Estimates for ideal, clean interfaces

the Cu$_3$Sn(001) (Pmmn)/MoSe$_2$(0001) (P6$_3$/mmc) interface was studied in surrogate r²SCAN+rVV10 (remark: this method failed a lab check: work of separation), where its work of separation equals 0.4 J m⁻².
the MgAu(100) (Pm$\bar{3}$m)/Ti$_6$Ge$_5$(110) (Ibam) interface was studied in surrogate r²SCAN+rVV10, where its work of separation equals 2.6 J m⁻².
Within surrogate r²SCAN+rVV10, P4/nmm HfSiS(001) on Fm-3m YP(100) is found to have a work of separation of 0.5 J m⁻².
Within surrogate r²SCAN+rVV10, the V(100) (Im$\bar{3}$m)/OsAl$_2$(001) (I4/mmm) interface (remark: this method failed a lab check: work of separation) is found to have a work of separation of 3.2 J m⁻².
the LaFeO$_3$(100) (Pnma)/CdSe(110) (F$\bar{4}$3m) interface was studied in surrogate r²SCAN+rVV10, where its work of separation equals 0.7 J m⁻².
Cmcm TaB(010) on P-421m BaS3(001) was studied in surrogate r²SCAN+rVV10 (remark: this method failed a lab check: work of separation), where its work of separation equals 3.4 J m⁻².
Within surrogate r²SCAN+rVV10, Pm-3m ThRh3(100) on I4/mcm CuAl2(110) is found to have a work of separation of 5.9 J m⁻².
the LaYO$_3$(100) (Pnma)/BaTiO$_3$(100) (Amm2) interface was studied in surrogate r²SCAN+rVV10, where its work of separation equals 1.7 J m⁻².
Within surrogate r²SCAN+rVV10, AgMg(110) deposited on N-ended Ta$_2$N(0001) (remark: this method has passed no lab check, and failed one on pairs that react) is found to have a work of separation of 1.9 J m⁻².
the PbS(110) (Fm$\bar{3}$m)/InGaAs$_2$(100) (P$\bar{4}$m2) [zincblende (110)] interface was studied in surrogate r²SCAN+rVV10, where its work of separation equals 1 J m⁻².
the YGa$_2$(10$\bar{1}$1) (P6/mmm)/SrAg$_5$(11$\bar{2}$1) (P6/mmm) interface was studied in surrogate r²SCAN+rVV10, where its work of separation equals 1.9 J m⁻².
Within surrogate r²SCAN+rVV10, Na(110) deposited on corundum-structured In$_2$O$_3$(0001) (remark: this method failed a lab check: a work of adhesion's change between two substrates) is found to have a work of separation of 1.7 J m⁻².
the NiS(10$\bar{1}$1) (R3m)/Ge(100) (Fd$\bar{3}$m) interface was studied in surrogate r²SCAN+rVV10 (remark: this method failed a lab check: work of separation), where its work of separation equals 1.4 J m⁻².
the HfZrO$_4$(101) (P$\bar{1}$) [baddeleyite (-101)]/Bi$_2$Al$_4$O$_9$(100) (Pbam) interface was studied in surrogate r²SCAN+rVV10, where its work of separation equals 0.4 J m⁻².
Within surrogate r²SCAN+rVV10, the LaMg$_3$(111) (Fm$\bar{3}$m)/BeO$_2$H$_2$(101) (P2$_1$2$_1$2$_1$) interface (remark: this method failed a lab check: work of separation) is found to have a work of separation of 0.7 J m⁻².
the ZrB$_2$(10$\bar{1}$1) (P6/mmm)/CaAg(111) (Cmcm) interface was studied in surrogate r²SCAN+rVV10, where its work of separation equals 1.9 J m⁻².